Machine-learning estimates, not calculations

| Crystal | Space group | System | Method | Result |
|---|---|---|---|---|
| baddeleyite-type hafnium oxide | - | lutetium–nitrogen complex (Lu<sub>Hf</sub>–N<sub>i</sub>) | ML-HSE06 | complex binding energy for neutral defects (isolated defects minus complex) 2.58 eV |
| theta-alumina | - | scandium–strontium complex (Sc<sub>Al</sub>–Sr<sub>Al</sub>) | surrogate HSE06 | complex binding energy for (Sc<sub>Al</sub>–Sr<sub>Al</sub>)<sup>+</sup> from Sc<sub>Al</sub><sup>0</sup> + Sr<sub>Al</sub><sup>+</sup> (isolated defects minus complex) 0.19 eV |
| 3C-silicon carbide | - | boron–iron complex (B<sub>Si</sub>–Fe<sub>i</sub>) | ML-estimated HSE06 | complex binding energy for neutral defects (isolated defects minus complex) 3.1 eV |
| wurtzite gallium nitride | - | niobium–gallium complex (Nb<sub>Ga</sub>–Ga<sub>i</sub>) | ML-estimated HSE06 | complex binding energy for (Nb<sub>Ga</sub>–Ga<sub>i</sub>)<sup>2+</sup> from Nb<sub>Ga</sub><sup>+</sup> + Ga<sub>i</sub><sup>+</sup> (isolated defects minus complex) 0.71 eV |
| HfZrO<sub>4</sub> (HZO) | Pc, #7 | nitrogen–vacancy complex (N<sub>O</sub>–V<sub>Hf</sub>), ordered arrangement of the alloy atoms | ML-estimated HSE06 | complex binding energy for neutral defects (isolated defects minus complex) 4.79 eV |
| h-boron nitride | - | lanthanum–boron complex (La<sub>B</sub>–B<sub>i</sub>) | surrogate HSE06 | complex binding energy for (La<sub>B</sub>–B<sub>i</sub>)<sup>2+</sup> from La<sub>B</sub><sup>+</sup> + B<sub>i</sub><sup>+</sup> (isolated defects minus complex) 1.45 eV |
| diamond-cubic germanium | - | carbon–potassium complex (C<sub>Ge</sub>–K<sub>i</sub>) | estimated HSE06 | complex binding energy for Fermi level at the valence band maximum (isolated defects minus complex) -0.05 eV |
| alpha-quartz GeO2 | P3121 | W on Ge's site next to interstitial Cr | ML-HSE06 | complex binding energy for Fermi level at the conduction band minimum (isolated defects minus complex) 1.18 eV |
| sinoite (disilicon dinitride oxide) | - | boron–sulfur complex (B<sub>Si</sub>–S<sub>O</sub>) | estimated HSE06 | complex binding energy for (B<sub>Si</sub>–S<sub>O</sub>)<sup>-</sup> from B<sub>Si</sub><sup>-</sup> + S<sub>O</sub><sup>0</sup> (isolated defects minus complex) 0.71 eV |
| sphalerite-type cadmium telluride | - | fluorine–indium complex (F<sub>Te</sub>–In<sub>Cd</sub>) | ML-estimated HSE06 | complex binding energy for (F<sub>Te</sub>–In<sub>Cd</sub>)<sup>2+</sup> from F<sub>Te</sub><sup>+</sup> + In<sub>Cd</sub><sup>+</sup> (isolated defects minus complex) -0.17 eV |
| diamond cubic silicon | - | silver–indium complex (Ag<sub>Si</sub>–In<sub>Si</sub>) | surrogate HSE06 | complex binding energy for Fermi level at the valence band maximum (isolated defects minus complex) 1.41 eV |
| zinc-blende indium phosphide | F-43m, #216 | gallium–vacancy complex (Ga<sub>P</sub>–V<sub>P</sub>) | surrogate HSE06 | complex binding energy for neutral defects (isolated defects minus complex) 1.21 eV |